Values estimated by a neural network for materials that may not exist.

[ML-r²SCAN] rhombohedral Sb2TeS2 [R3m, No. 160], neutral S-site vacancy (VS), at the S-rich extreme: defect formation enthalpy ΔH_f = 1.51 eV
[ML-r²SCAN] SrCaRh2Zn [Imm2], (101) surface: E_vac − E_F = 2.63 eV
[ML-r²SCAN] monoclinic Ca8NbP3W4N20(0 1 0) slab [Cc, No. 9], from the bulk band edges: ionisation energy = 4.43 eV
[an ML model of a learned potential] amorphous SiAs3S6: ρ_mass = 2.55 g/cc
[ML-r²SCAN] BaNiOSe [P21]: static ε_r = 13.3
[ML-r²SCAN] trigonal BaSnTeO6 [P312, No. 149], temperature: 300: isotropic average of the lattice thermal conductivity tensor at 300 K without isotopic disorder (phonon Boltzmann equation, r2SCAN meta-GGA) = 6.7 W/m-K
[ML-r2SCAN+rVV10] tetragonal TbHo7O12 [P-4, No. 81], oxygen–holmium anti-site defect pair, charge: 0: total energy change on exchanging the positions of two nearby atoms = 10.16 eV
[ML-r²SCAN] triclinic Ca12CuSb6P3Au2 [P-1, No. 2]: m_e* = 0.97 m0